Source of all values: a machine-learned model estimating the named method's output, not calculations or measurements. Some random noise has been added.

In estimated r2SCAN, the energy of segregation (dopant at the optimal interface site minus dopant in the semiconductor) associated with one Zn atom in place of a host Ge atom at the Ge(001) face beneath a layer of RhGe (MnP type) (remark: an idealized interface) is about -0.9 eV.
For an extra Pd atom between lattice sites at the plane of contact between amorphous Ta0.6Si0.4O2.3 and Si(001) (remark: an idealized interface; a learned potential made the glass), estimated r2SCAN gives the interface segregation energy as about -0.3 eV.
Here the solute segregation energy (energy with the dopant at its preferred interface site less that with it in the semiconductor) for Co on Si(001) with a single Ga atom replacing Si at the interface (remark: an idealized interface) is given by estimated r2SCAN as about -1.3 eV.
Next is the amorphous Sc0.8Y0.2O1.5/Si(001) interface with a single H interstitial (remark: an idealized interface; a learned potential made the glass), where estimated r2SCAN puts the solute segregation energy (energy with the dopant at its preferred interface site less that with it in the semiconductor) at about -0.3 eV.
For Al at a site normally held by Si placed at the amorphous Ca0.8Ge0.2O1.2-on-SiGe(001) interface (remark: an idealized interface; a learned potential made the glass), the estimated r2SCAN interfacial segregation energy (energy at the preferred interface site, taking the semiconductor interior as zero) is about -0.8 eV.
Result for one Ni atom in an interstitial position placed at the K-on-SiGe(110) interface (remark: an idealized interface), estimated r2SCAN level, segregation energy per dopant atom: -1.5 eV.
For H at an interstitial site at the junction of YSb and Ge(001) (remark: an idealized interface), the best-site segregation energy expected from estimated r2SCAN is about -1.3 eV.
For the Zr5Ge3/Si(001) heterointerface hosting H at an interstitial site (remark: an idealized interface), the estimated r2SCAN dopant segregation energy (positive if the dopant prefers the semiconductor interior to every interface site) is -1.1 eV.
